Machine-learning estimates, not calculations

beta-SiC, C-site vanadium paired with the Mn interstitial | estimated HSE06 (remark: shallow levels aren't counted) | transition level above valence band (+1/0) 1.66 eV